# ML estimates for real and hypothetical materials (not calculations)

ML-r2SCAN+rVV10 gives Cu$_{3}$TaTe$_{4}$(100) [P$\bar{4}$3m] with a Gd$_{2}$O$_{3}$(110) [Ia$\bar{3}$] overlayer an interface dipole potential step ΔV of -0.8 eV.
ML-r2SCAN+rVV10 gives P6/mmm YSi2(11-20) on P2/c LuTaO4(010) an interface dipole potential step ΔV of 0.0 eV.
ML-r2SCAN+rVV10 predicts that TiO$_{2}$(101) [I4$_{1}$/amd] with a CaAg(111) [Cmcm] overlayer has an interface dipole potential step ΔV of -2.1 eV.
ML-r2SCAN+rVV10 gives Ga$_{2}$S$_{3}$(010) [Cc] with a HfO$_{2}$(100) [P4$_{2}$/nmc] overlayer an interface dipole potential step ΔV of -1.8 eV.
ML-r2SCAN+rVV10 predicts that MoTe$_{2}$(0001) [P6$_{3}$/mmc] with a CoSi(110) [P2$_{1}$3] overlayer has an interface dipole potential step ΔV of 0.8 eV.
ML-r2SCAN+rVV10 gives Cu$_{2}$CdSnS$_{4}$(001) [I$\bar{4}$2m] with an Ag$_{2}$BaS$_{2}$(10$\bar{1}$1) [P$\bar{3}$m1] overlayer an interface dipole potential step ΔV of -0.7 eV.
ML-r2SCAN+rVV10 gives ZnO(10$\bar{1}$0) [P6$_{3}$mc] with a Ta$_{2}$O$_{5}$(110) [C2/c] overlayer an interface dipole potential step ΔV of -0.1 eV.
ML-r2SCAN+rVV10 gives F-43m GaAs(111)B on F-43m ZnS(110) an interface dipole potential step ΔV of -0.2 eV.
ML-r2SCAN+rVV10 predicts that MgNb$_{2}$O$_{6}$(100) [Pbcn] with a MgSiN$_{2}$(120) [Pna2$_{1}$] overlayer has an interface dipole potential step ΔV of 2.3 eV.
ML-r2SCAN+rVV10 gives C(111) [Fd$\bar{3}$m] with a Ti$_{2}$AlN(0001) [P6$_{3}$/mmc] overlayer, coincidence cell 3 an interface dipole potential step ΔV of -1.7 eV.
ML-r2SCAN+rVV10 predicts that AgCoO$_{2}$(0001) [P6$_{3}$/mmc] with a GaN(110) [F$\bar{4}$3m] overlayer has an interface dipole potential step ΔV of 0.5 eV.
ML-r2SCAN+rVV10 predicts that YN(100) [Fm$\bar{3}$m] with an AlInP$_{2}$(100) [P$\bar{4}$m2] [zincblende (110)] overlayer has an interface dipole potential step ΔV of 2.2 eV.
ML-r2SCAN+rVV10 gives P-3m1 TiS2(0001) on I4/mmm Ba2SnO4(001) an interface dipole potential step ΔV of 1.9 eV.
ML-r2SCAN+rVV10 predicts that AlAs(100) [F$\bar{4}$3m] with a W$_{2}$C(010) [Pbcn] overlayer has an interface dipole potential step ΔV of -0.8 eV.
ML-r2SCAN+rVV10 predicts that MgO$_{2}$H$_{2}$(0001) [P$\bar{3}$m1] with a CuI(100) [F$\bar{4}$3m] overlayer has an interface dipole potential step ΔV of 1.4 eV.
ML-r2SCAN+rVV10 predicts that KO(111) [Cmce] with a GeO$_{2}$(10$\bar{1}$0) [P3$_{1}$21] overlayer has an interface dipole potential step ΔV of 3.6 eV.
ML-r2SCAN+rVV10 gives BaCl$_{2}$(001) [Pnma] with a Cu$_{3}$PSe$_{4}$(010) [Pmn2$_{1}$] overlayer an interface dipole potential step ΔV of 0.6 eV.
ML-r2SCAN+rVV10 gives ZnSe(110) [F$\bar{4}$3m] with a LaAlO$_{3}$(11$\bar{2}$0) [R$\bar{3}$c] overlayer an interface dipole potential step ΔV of -1.3 eV.
ML-r2SCAN+rVV10 predicts that Bi$_{2}$Te$_{2}$Se(0001) [R$\bar{3}$m] with an AlN(10$\bar{1}$0) [P6$_{3}$mc] overlayer has an interface dipole potential step ΔV of 0.5 eV.
ML-r2SCAN+rVV10 gives CaCd$_{2}$Sb$_{2}$(10$\bar{1}$1) [P$\bar{3}$m1] with an AuSn(10$\bar{1}$1) [P6$_{3}$/mmc] overlayer an interface dipole potential step ΔV of 0.8 eV.
ML-r2SCAN+rVV10 gives SrS$_{2}$(100) [I4/mcm] with a Ti$_{2}$AlN(0001) [P6$_{3}$/mmc] overlayer an interface dipole potential step ΔV of 0.9 eV.
ML-r2SCAN+rVV10 gives ZnSiAs$_{2}$(110) [I$\bar{4}$2d] with a Te(10$\bar{1}$0) [P3$_{1}$21] overlayer, coincidence cell 2 an interface dipole potential step ΔV of -0.4 eV.
ML-r2SCAN+rVV10 gives InSe(0001) [R3m] with a HfB$_{2}$(0001) [P6/mmm] overlayer an interface dipole potential step ΔV of -0.5 eV.
ML-r2SCAN+rVV10 gives R-3m NaLuS2(0001) on P-4m2 HgCdTe2(001) [zincblende (100)] an interface dipole potential step ΔV of -2.0 eV.